{"compound": "CaPtIn", "space_group": "Pnma, orthorhombic", "method": "ML-DFT (r2SCAN)", "plasma frequency [eV]": 4.27}
{"compound": "Ba3MgNb2O9", "space_group": "P-3m1", "system": "Li on Mg's site, in the growth that favours it most", "method": "ML-r2SCAN with HSE06 band edges", "remark": "further charges may be stable", "E_form (E_F at midgap) [eV]": -0.18}
{"compound": "Hf3Fe2Sb2 (001) surface", "space_group": "I4/mmm, tetragonal", "method": "ML-DFT (r2SCAN)", "γ_surf [J/m²]": 0.11}
{"compound": "AgAsSe", "space_group": "Ia-3d", "method": "ML-DFT (r2SCAN)", "remark": "without LO-TO splitting", "highest optical phonon frequency at Γ [1/cm]": 227}
{"compound": "Sn2O(PO4)", "space_group": "P-1, triclinic", "system": "at a temperature of 300 K", "method": "ML-DFT (r2SCAN)", "phonon thermal conductivity of the isotopically pure crystal [W/(m·K)]": 1.55}
{"compound": "CoSbAsO6", "space_group": "P-31c, trigonal", "method": "ML-r2SCAN+U", "predicted band gap E_g [eV]": 2.68}
{"compound": "Cd16Be16Te31Se", "space_group": "Imm2", "method": "ML-HSEsol", "ΔH_f [eV atom⁻¹]": -0.49}
{"compound": "sodalite-type Ca4Al6O13", "system": "nitrogen-on-oxygen substitution (N_O), at the allowed chemical potentials that minimize its formation energy", "method": "ML-r2SCAN with HSE06 band edges", "remark": "further charges may be stable", "E_form (E_F at midgap) [eV]": 2.34}
{"compound": "GaIn2P3", "space_group": "Cc", "system": "In and Ga on each other's sites, charge: 0", "method": "ML-DFT (r2SCAN)", "energy cost of swapping two nearby atoms [eV]": -0.06}
{"compound": "AlO(OH)", "space_group": "Pmn21, orthorhombic", "system": "at a temperature of 300 K", "method": "ML-r2SCAN+U", "phonon thermal conductivity of the isotopically pure crystal [W/(m·K)]": 30.8}
{"compound": "Na on F-terminated diamond(001)", "method": "ML-DFT (r2SCAN)", "specific interfacial energy [J/m²]": -3.80}
{"compound": "film of fcc Au(111) on monoclinic Te2O5(10-1), fit 2", "method": "ML-r2SCAN+rVV10", "remark": "this method failed a lab check", "work of separation W_sep [J/m²]": 0.68}